Estimated by a model fitted to DFT

Sb2Te (0001) on top of TiAl (101)
functional: estimated r2SCAN+rVV10
work per unit area to separate the interface into two free surfaces: 1.3 J/m^2

Co2AlSi2 (01-11) on top of SnF3 (100)
functional: estimated r2SCAN+rVV10
remark: this method failed a lab check: work of separation
work per unit area to separate the interface into two free surfaces: 0.6 J/m^2

TaS2 (0001) on top of Ag2BaSnS4 (001)
functional: estimated r2SCAN+rVV10
remark: this method failed a lab check: work of separation
work per unit area to separate the interface into two free surfaces: 0.3 J/m^2

Ta2N (11-2-1) on top of Cu2O (110)
functional: estimated r2SCAN+rVV10
remark: this method failed a lab check: work of separation
work per unit area to separate the interface into two free surfaces: 3 J/m^2

Ni2Si (101) on top of Ba2Bi2O5 (10-1)
functional: estimated r2SCAN+rVV10
remark: this method failed a lab check: work of separation
work per unit area to separate the interface into two free surfaces: 1.2 J/m^2

Zr3Ge (100) on top of NaLuS2 (10-14)
functional: estimated r2SCAN+rVV10
remark: this method failed a lab check: work of separation
work per unit area to separate the interface into two free surfaces: 1.4 J/m^2

Pm-3m LaMg(100) on P63/mmc Co(0001)
functional: estimated r2SCAN+rVV10
work per unit area to separate the interface into two free surfaces: 3.1 J/m^2

Mo2N (001) on top of PtSi (100)
functional: estimated r2SCAN+rVV10
work per unit area to separate the interface into two free surfaces: 3.2 J/m^2

KMgH3 (100) on top of SrSnO3 (010)
functional: estimated r2SCAN+rVV10
work per unit area to separate the interface into two free surfaces: 1.2 J/m^2

I4/mmm Li2CN2(101) on C2/m MgV2O6(001)
functional: estimated r2SCAN+rVV10
work per unit area to separate the interface into two free surfaces: 0.9 J/m^2

P4/mcc TaTe4(100) on C2 Ni5Ge3(100)
functional: estimated r2SCAN+rVV10
work per unit area to separate the interface into two free surfaces: 1.7 J/m^2

SrPd2 (111) on top of InBO3 (10-11)
functional: estimated r2SCAN+rVV10
remark: this method failed a lab check: work of separation
work per unit area to separate the interface into two free surfaces: 1.8 J/m^2

AgScO2 (01-12) on top of SrSnO3 (010)
functional: estimated r2SCAN+rVV10
work per unit area to separate the interface into two free surfaces: 1.2 J/m^2

Pnma TiSi(001) on Imma BaAg2(011)
functional: estimated r2SCAN+rVV10
work per unit area to separate the interface into two free surfaces: 1.4 J/m^2

CrB (010) on top of As (0001)
functional: estimated r2SCAN+rVV10
work per unit area to separate the interface into two free surfaces: 2.5 J/m^2

ScAlO3 (100) on top of In2O3 (110)
functional: estimated r2SCAN+rVV10
work per unit area to separate the interface into two free surfaces: 2 J/m^2

NdTe (100) on top of PbSe (110)
functional: estimated r2SCAN+rVV10
remark: this method failed a lab check: work of separation
work per unit area to separate the interface into two free surfaces: 0.8 J/m^2

R-3m PdCoO2(0001) on Fd-3m HfMo2(110)
functional: estimated r2SCAN+rVV10
work per unit area to separate the interface into two free surfaces: 5.7 J/m^2

BaAg5 (11-21) on top of Ti2C (111)
functional: estimated r2SCAN+rVV10
work per unit area to separate the interface into two free surfaces: 2.7 J/m^2

WN (0001) on top of In (101)
functional: estimated r2SCAN+rVV10
work per unit area to separate the interface into two free surfaces: 3.1 J/m^2

CaWO4 (001) on top of MgSc2S4 (100)
functional: estimated r2SCAN+rVV10
work per unit area to separate the interface into two free surfaces: 0.9 J/m^2

Ga2Te5 (100) on top of RbYS2 (0001)
functional: estimated r2SCAN+rVV10
work per unit area to separate the interface into two free surfaces: 0.3 J/m^2

ZnTe (110) on top of Cu2HgGeS4 (110)
functional: estimated r2SCAN+rVV10
work per unit area to separate the interface into two free surfaces: 0.6 J/m^2

Nb5Te4 (110) on top of PbS (100)
functional: estimated r2SCAN+rVV10
remark: this method failed a lab check: work of separation
work per unit area to separate the interface into two free surfaces: 0.4 J/m^2